Surrogate-model predictions for materials that may not exist (not calculations).

| crystal | symmetry | functional | refractive index at 589 nm |
|---|---|---|---|
| Co2Cr3KS8 | C2/m, monoclinic | ML-r2SCAN shifted to the HSE06 gap | 3.72 |
| LaN3Ta | P2_1/c, monoclinic | ML-r2SCAN shifted to the HSE06 gap | 3.57 |